Sm2Hg2W3O12(SO4) (P1) was studied in ML-r2SCAN+rVV10, where its m_h* equals 5.1 m_0.
Within ML-r2SCAN, K2Pt(CN)4H2 (P2_1/c) is found to have a m_h* of 2.56 m_0.
F12Fe3SnTi2 (C2/c) was studied in ML-r2SCAN+U+rVV10, where its m_h* equals 19.9 m_0.
CaCrKO16PdS4 (P-1) was studied in an ML model of a calculation of effective masses (r2SCAN on HSE06's structure, without spin-orbit coupling), where its mean hole effective mass m_h* equals 14.9 m_0.
C7I6N4O4 (P-1) was studied in ML-r2SCAN+rVV10, where its m_h* equals 3.3 m_0.
YKSe2 (P3m1) was studied in ML-r2SCAN+rVV10, where its m_h* equals 0.85 m_0.
Within ML-r2SCAN+rVV10, Fe2SBr2 (C2) is found to have a m_h* of 8.2 m_0.
BeCdK2Rb2Se4 (P-1) was studied in ML-r2SCAN+rVV10, where its m_h* equals 2.53 m_0.
Within ML-r2SCAN+rVV10, Be7K4MgP8Rb4 (C2/c) is found to have a m_h* of 1.00 m_0.
O5Sc2Sr2 (P1) was studied in ML-r2SCAN, where its m_h* equals 2.85 m_0.
C19H13ClN2 (P-1) was studied in ML-r2SCAN+rVV10, where its m_h* equals 7.6 m_0.
Zr(HPO4)2·H2O (P2_1/c) was studied in ML-r2SCAN+rVV10, where its m_h* equals 8.3 m_0.
Within ML-r2SCAN+rVV10, Fr2OS2Ti (Cmcm) is found to have a m_h* of 1.17 m_0.
Cl7Cs2Nb3O5 (C2/c) was studied in ML-r2SCAN+rVV10, where its m_h* equals 5.9 m_0.
Within ML-r2SCAN+rVV10, C19H24Cl2N2O9 (P1) is found to have a m_h* of 13.1 m_0.
BaGa2SSe3 (Ama2) was studied in ML-r2SCAN, where its m_h* equals 1.09 m_0.
LiBaScCl6 (P-31c) was studied in ML-r2SCAN+rVV10, where its m_h* equals 5.5 m_0.
Within ML-r2SCAN+rVV10, C8H4Br3N (P21/c) is found to have a m_h* of 5.1 m_0.
Within ML-r2SCAN+rVV10, Br5CdKSn (C2/c) is found to have a m_h* of 0.93 m_0.
CrO7PW (Cm) was studied in ML-r2SCAN+U, where its m_h* equals 7.2 m_0.
As5Ga3Ge2Te5 (P2) was studied in ML-HSE06 with spin-orbit coupling where it matters, averaged at 300 K, over all directions, where its average hole effective mass (HSE06) equals 0.48 m_0.
Br6LaNaRb2 (P2_1/c) was studied in ML-r2SCAN+rVV10, where its m_h* equals 9.2 m_0.
BeF6KY (P2_1/m) was studied in ML-r2SCAN, where its m_h* equals 11.8 m_0.
Within ML-r2SCAN+rVV10, RbCaSbCl4F2 (Cm) is found to have a m_h* of 3.18 m_0.